# Neural-network predictions for real and hypothetical materials

We ran ML-r2SCAN+rVV10 on the orthorhombic niobium oxynitride (120) surface (Pca2_1, orthorhombic) and found that its surface formation energy is 1.7 J/m2.